Machine-learning estimates, not calculations

ML-predicted HSE06 predicts that the W_Hf-Zr_Hf pair in HfO2 (space group Pca21) (remark: shallow levels aren't counted) has a position of the +2/+1 level above the VBM of 2.99 eV.